About these data: all values are estimated by a machine-learned model of the named method and are neither calculated nor measured. Some random noise has been added.

Within the ML-predicted HSE06 approximation, the neutral binding energy (referenced to the two isolated neutral defects, positive if pairing is favoured) for one Cu atom in place of a host Ge atom as a nearest neighbour of an extra Sc atom between lattice sites in SiGe, ordered as zinc blende (the real alloy is random) takes the value about 2.4 eV.
As for the nearest-neighbour configuration of a substitutional Cu atom and a substitutional Pd atom in germanium, the defect-pair binding energy (all species neutral, positive for attraction) with ML-predicted HSE06 comes out at 0.89 eV.
As for Cu(001) on rutile-type MgF2(110) with Zr at 7.6 atoms per nm² trapped beneath the film (remark: not checked against measurements), the relaxed film-substrate work of separation with ML-predicted r2SCAN comes out at 0.85 J/m².
The value we adopt for the ML-predicted r2SCAN interface segregation energy (referenced to the dopant inside the semiconductor, negative if the best interface site attracts it) of the BaGe/Si(001) interface with the N_i defect (remark: an idealized interface) is -2.6 eV.
Using ML-predicted HSE06, we find that the binding energy (neutral pair relative to its separate neutral parts, positive if bound) for substitutional Se on the O site directly beside C at a site normally held by Si in Si2N2O is 2.4 eV.
The relaxed work of separation for the Sb(0001)/Ni2Si(100) (Co2Si structure) stack with 1.50 ML of H between the layers (remark: not checked against measurements), according to ML-predicted r2SCAN, is about 0.2 J/m2.
Our ML-predicted r2SCAN+rVV10 estimate of the relaxed work of adhesion for the Ba(110)/rock salt-type MgO(001) junction incorporating N at a coverage of 1/3 ML (remark: this method failed a lab check: a work of adhesion's change between two substrates) is about 0.4 J/m2.
For an extra Sc atom between lattice sites taken up by a vacancy left by a missing Ga atom in InGaZnO4, ML-predicted HSE06 gives the defect-pair binding energy (all species neutral, positive for attraction) as 9.3 eV.
Estimated pairwise binding energy for interstitial Mn with substitutional Fe on the Si site as its nearest neighbour in Si3N4 (P63/m) (remark: all defects neutral) (ML-predicted HSE06): 5.0 eV.
Q: What is the ML-predicted r2SCAN bulk-to-interface segregation energy for interstitial Mn located at the SiGe(001)/amorphous Al0.9Mg0.1O1.45 boundary (remark: an idealized interface; a learned potential made the glass)? A: 0.5 eV.
At the ML-predicted r2SCAN level, the segregation energy (dopant energy at the best interface site minus that inside the semiconductor) for an interface between alpha-FeSi2 and Si(001) containing one Ru atom in an interstitial position (remark: an idealized interface) is -2.6 eV.
Note that the ML-predicted HSE06 binding energy for the first-neighbour pair formed by the Na_Ge substitutional defect and the Na_i defect in Ge (Fd-3m) (remark: all defects neutral) is about 1.9 eV.
The ML-predicted HSE06 value of the binding energy (energy released when two neutral defects form a neutral pair) for an interstitial Al atom and Ru on a host lattice site side by side in silicon is 2.6 eV.
Modelling an interstitial Ag atom trapped by a vacancy with two Al on neighbouring lattice sites in silicon with ML-predicted HSE06, one finds that the sequential binding energy (energy with which the preformed neutral cluster holds one further neutral interstitial) is about 3.20 eV.
The ML-predicted HSE06 result for the pair dissociation energy (energy needed to split the neutral pair into isolated neutral defects) of the 1NN complex of Bi at a site normally held by O with interstitial Ta in rutile GeO2 is 0.77 eV.
